# Approximate values from a learned model for known or invented materials (not calculations)

Crystal, Space group, System, Theory, Surface energy [J/m²]
Mn2CuGe, Fm-3m, (110) slab, ML-r²SCAN, 1.20
Be3ZnO4, P63mc, (11-20) surface, ML-r²SCAN, 1.35